Estimated by a model fitted to DFT

Calculations on migration of the Ti interstitial in monoclinic zirconia [P2₁/c, no. 14] (q=+3) with estimated r²SCAN yield a migration barrier of 2.36 eV.
Calculations on migration of the In interstitial in β-gallium oxide [C2/m, no. 12] (q=+1) with ML-predicted HSE06 yield a migration barrier of 0.91 eV.
Calculations on migration of the Mn interstitial in β-silicon nitride [P6₃/m, no. 176] (q=+1) with ML-HSE06 yield a migration barrier of 0.16 eV.
With surrogate r²SCAN, we obtain for migration of the Pd interstitial in fluorite-type calcium fluoride [Fm-3m, no. 225] (q=0) a migration barrier of 0.77 eV.
With ML-predicted r²SCAN, we obtain for migration of the Pd interstitial in rutile tin dioxide [P4₂/mnm, no. 136] (q=+3) a migration barrier of 0.87 eV.
Calculations on C migration by the interstitial mechanism in YOF [R-3m] (rhombohedral, charge +2) with ML-predicted r²SCAN yield a migration barrier of 1.12 eV.
With surrogate r²SCAN, we obtain for Au migration by the interstitial mechanism in TiO2 [P42/mnm] (rutile, charge +2) a migration barrier of 0.69 eV.
With ML-predicted r²SCAN, we obtain for migration of the S interstitial in zinc blende ZnTe [F-43m, no. 216] (q=+2) a migration barrier of 0.65 eV.
With ML-r²SCAN, we obtain for migration of the P interstitial in 3C-silicon carbide [F-43m, no. 216] (q=+2) a migration barrier of 2.16 eV.
With ML-r²SCAN, we obtain for migration of the I interstitial in zinc blende gallium arsenide [F-43m, no. 216] (q=+1) a migration barrier of 1.15 eV.
With surrogate HSE06, we obtain for B migration by the vacancy mechanism in GaP [F-43m] (zinc-blende, on Ga's site, paired with a vacancy of Ga, charge -3) a migration barrier of 2.43 eV.
Calculations on migration of the Pd interstitial in zinc blende aluminum arsenide [F-43m, no. 216] (q=0) with estimated r²SCAN yield a migration barrier of 0.44 eV.